{"formula": "Li2VPO6", "sg": "No. 1", "xc": "ML-r2SCAN", "electron effective mass [electron masses]": 7.9}
{"formula": "Sr2BiInTe5", "sg": "Cmc21", "xc": "ML-r²SCAN+rVV10", "electron effective mass [electron masses]": 0.242}
{"formula": "SrAl2O4", "sg": "Fd-3m", "xc": "ML-r2SCAN", "electron effective mass [electron masses]": 0.40}
{"formula": "Sr5As2S2", "sg": "No. 14", "xc": "ML-r²SCAN+rVV10", "electron effective mass [electron masses]": 0.32}
{"formula": "Rb2NaLiRe4O16", "sg": "No. 12", "xc": "ML-r2SCAN", "electron effective mass [electron masses]": 10.8}
{"formula": "Cu3SnO5", "sg": "No. 8", "xc": "ML-r²SCAN+rVV10", "electron effective mass [electron masses]": 2.42}
{"formula": "AsRh2O3F3", "sg": "No. 2", "xc": "ML-r2SCAN", "electron effective mass [electron masses]": 1.99}
{"formula": "NaCdInF6", "sg": "P42nm", "xc": "ML-r2SCAN", "electron effective mass [electron masses]": 0.54}
{"formula": "Y2CoF8", "sg": "C2/m", "xc": "ML-r²SCAN+U", "electron effective mass [electron masses]": 28}
{"formula": "MgAlRhO4", "sg": "Imma", "xc": "ML-r2SCAN", "electron effective mass [electron masses]": 0.75}
{"formula": "As2CoSiO6", "sg": "No. 146", "xc": "ML-r²SCAN+U", "electron effective mass [electron masses]": 14.6}
{"formula": "Li4CoF6", "sg": "No. 63", "xc": "ML-r²SCAN+U", "electron effective mass [electron masses]": 39}
{"formula": "Ra2ZnWO6", "sg": "No. 225", "xc": "ML-r2SCAN", "electron effective mass [electron masses]": 1.59}
{"formula": "GdBi3O6", "sg": "No. 8", "xc": "ML-r²SCAN+rVV10", "electron effective mass [electron masses]": 0.60}
{"formula": "C6H18Br6V2Pb", "sg": "No. 164", "xc": "ML-r²SCAN+rVV10", "electron effective mass [electron masses]": 8.9}
{"formula": "Bi2CuScTe5", "sg": "No. 36", "xc": "ML-r²SCAN+rVV10", "electron effective mass [electron masses]": 0.37}
{"formula": "SrMg2As2", "sg": "I4/mmm", "xc": "ML-r²SCAN+rVV10", "electron effective mass [electron masses]": 0.38}
{"formula": "Na2ThTe3", "sg": "R3", "xc": "ML-r²SCAN+rVV10", "electron effective mass [electron masses]": 1.18}
{"formula": "Ba(PF6)Cl", "sg": "No. 160", "xc": "ML-r2SCAN", "electron effective mass [electron masses]": 0.61}
{"formula": "RbZnPuTe3", "sg": "No. 63", "xc": "ML-r²SCAN+rVV10", "electron effective mass [electron masses]": 7.2}
{"formula": "C6H4I4GaNSTe", "sg": "No. 2", "xc": "ML-r²SCAN+rVV10", "electron effective mass [electron masses]": 3.4}
{"formula": "C17H13NO", "sg": "P-1", "xc": "ML-r²SCAN+rVV10", "electron effective mass [electron masses]": 6.0}
{"formula": "CrHfAsO6", "sg": "No. 185", "xc": "ML-r²SCAN+U", "electron effective mass [electron masses]": 1.16}
{"formula": "C6H10N8S2", "sg": "No. 15", "xc": "ML-r²SCAN+rVV10", "electron effective mass [electron masses]": 4.9}
{"formula": "Te24O49", "sg": "No. 1", "xc": "ML-r²SCAN+rVV10", "electron effective mass [electron masses]": 3.8}
{"formula": "HgInGaSnP4", "sg": "No. 82", "xc": "ML-r²SCAN+rVV10", "electron effective mass [electron masses]": 0.069}
{"formula": "C7H9N3O", "sg": "P21/c", "xc": "ML-r²SCAN+rVV10", "electron effective mass [electron masses]": 4.9}
{"formula": "KNiAsS4", "sg": "No. 136", "xc": "ML-r²SCAN+rVV10", "electron effective mass [electron masses]": 1.13}
{"formula": "Gd2ZrO5", "sg": "No. 63", "xc": "ML-r²SCAN+U", "electron effective mass [electron masses]": 0.63}
{"formula": "RhTa3O9", "sg": "No. 15", "xc": "ML-r2SCAN", "electron effective mass [electron masses]": 0.91}
{"formula": "Hf2S5", "sg": "No. 60", "xc": "ML-r²SCAN+rVV10", "electron effective mass [electron masses]": 0.70}
{"formula": "Li5YS4", "sg": "No. 71", "xc": "ML-r2SCAN", "electron effective mass [electron masses]": 0.54}